Estimates, from a fitted model

Columns: ML-estimated band gap E_g [eV]; ML-estimated bulk modulus [gigapascals]; ML-estimated enthalpy of formation [eV/atom]; ML-estimated volume per atom V₀ [Å^3]
NiO0.98F0.02 (R-3m): 3.8 190 -1.27 9.13
Cu₃LiS₄Si: 3.0 79 -0.71 17.38
MgI₀.₅Cl₁.₅: 6.2 22 -1.96 25.7
BaCoO₅Sb: 1.9 90 -2.04 14.04
KH3S2O6: 6.6 17 -1.33 12.73
I₉K₃Nd₂: 3.2 13 -1.65 42.9
I₄InKO₁₂: 4.2 27 -0.73 16.20
Ag2O0.9Se0.1: 1.5 77 -0.21 16.73
Br₉FMo₃Se₇Te₂: 1.5 16 -0.52 29.1
Li₀.₉₄Cs₀.₀₆Cl: 8.9 31 -2.14 18.69
Hg₂Te₃Zn: 0.35 44 -0.29 31.6
AgSbS₁.₉₂I₀.₀₈O₈: 3.5 36 -1.33 13.86
Zn₁.₉Cd₁.₁P₂: 1.1 69 -0.30 19.06
Ca₂CdTe₀.₉₉Mo₀.₀₁O₆: 3.8 140 -2.28 12.72
WS₀.₂₉Se₁.₇₁ (P6₃/mmc, No. 194): 1.7 53 -0.68 20.0
B₂BaO₆Sn: 4.7 90 -2.68 12.63
Ba₃TbInS₃.₃₆Te₂.₆₄: 2.0 41 -1.86 30.8
Ga₃NbO₇: 4.0 150 -2.40 11.52
CsInP₂S₇: 2.9 17 -0.68 26.6
I₄LiO₁₂Yb: 3.4 39 -1.04 14.65
Al₂S₅Zr: 2.5 62 -1.54 19.81
AuGa₄N₅: 1.8 190 -0.35 12.00
Mg₂.₀₄₇₅Al₀.₁₈Zn₀.₆₈₂₅N₂: 2.8 120 -0.85 12.28
Ba₂CrLa₂O₁₁P₅: 2.5 67 -2.78 15.82
LiMg₀.₂₅Be₀.₇₅As: 1.6 52 -0.60 15.80
NaGaHg2S4: 2.3 42 -0.66 24.0
Al₀.₂₉CuSb₀.₇₁Se₂: 1.1 45 -0.40 23.3
Dy₂O₄SeSi: 3.3 120 -3.32 14.22
Cu2ZnMn0.09Ge0.91S4: 2.2 80 -0.59 18.87
GaSbTe0.006: 0.70 56 -0.22 28.5
PSTl: 1.5 23 -0.28 24.5
BaFe₂P₁.₈As₀.₂ (I4/mmm, No. 139): 0.42 79 -0.84 18.40